{"formula": "Li₄Ag₅CuCd₄In₈Ga₂Se₂₄", "sg": "#81", "xc": "ML-r²SCAN", "shear modulus [GPa]": 16}